Within ML-r2SCAN, monoclinic Cs2H2O7P2 in No. 15 is found to have a hole eff. mass of 19 m₀.
Within ML-r2SCAN, Sr3Hf7Mg21ZrO40 in P21/c is found to have a hole eff. mass of 5 m₀.
Li5VO(AsO4)2 in Ibam was studied in ML-r²SCAN+U, where its hole eff. mass equals 11 m₀.
monoclinic Al2B3GaLi6S12 in No. 5 was studied in ML-r2SCAN, where its hole eff. mass equals 1.8 m₀.
Within ML-r2SCAN, tetragonal CuKMoS4 in No. 82 is found to have a hole eff. mass of 2.3 m₀.
Within ML-r2SCAN, monoclinic MoO5Sr2 in No. 14 is found to have a hole eff. mass of 11 m₀.
Within ML-r²SCAN+rVV10, Se24H16CuF6O4 in P-1 is found to have a hole eff. mass of 9 m₀.
tetragonal La4O12SeTeZn2 in No. 87 was studied in ML-r2SCAN, where its hole eff. mass equals 1.4 m₀.
cubic At21Cl8HfRb7Zn9 in No. 221 was studied in ML-r²SCAN+rVV10, where its hole eff. mass equals 0.7 m₀.
hexagonal Ca3GeO5 in No. 186 was studied in ML-r2SCAN, where its hole eff. mass equals 2.1 m₀.
Within ML-r²SCAN+rVV10, CdIn2Br2Cl2 in C2/m is found to have a hole eff. mass of 1.3 m₀.
Within ML-r2SCAN, triclinic GaMgO11ScV3 in No. 1 is found to have a hole eff. mass of 16 m₀.
Within ML-r²SCAN+rVV10, rhombohedral BrCl4Tl5 in No. 166 is found to have a hole eff. mass of 0.5 m₀.
Within ML-r²SCAN+U, monoclinic BaMo2O8Pt in No. 12 is found to have a hole eff. mass of 2.9 m₀.
Within an ML model of a calculation of effective masses (r²SCAN on HSE06's structure, without spin-orbit coupling), orthorhombic O4SnSr2 in No. 55 is found to have an average hole effective mass of 3 m₀.
trigonal Br6CrCs2Li in No. 164 was studied in ML-r²SCAN+U+rVV10, where its hole eff. mass equals 2.3 m₀.
MgTeO4 in Pc was studied in ML-r²SCAN, averaged at 300 K, over all directions, where its average hole effective mass equals 4 m₀.
KTP-type AsKO5Sn was studied in ML-r2SCAN, where its hole eff. mass equals 5 m₀.
monoclinic Al2MgSiTe3Zn in No. 4 (carriers: holes) was studied in ML-HSE06 with spin-orbit coupling where it matters, averaged at 300 K, over all directions, where its avg. mh* at the HSE06 level equals 0.5 m₀.
Within ML-r2SCAN, rhombohedral AlMgRhS4 in No. 161 is found to have a hole eff. mass of 1.7 m₀.
Within ML-r2SCAN, monoclinic Ba2LiMnN4 in No. 11 is found to have a hole eff. mass of 2.4 m₀.
triclinic Cu2NiO8Pa2SeSn in No. 2 was studied in ML-r2SCAN, where its hole eff. mass equals 3.2 m₀.
monoclinic BiCuLi4O6 in No. 5 was studied in ML-r2SCAN, where its hole eff. mass equals 5 m₀.
rhombohedral Be2CuFO2 in No. 166 was studied in ML-r²SCAN+U, where its hole eff. mass equals 4 m₀.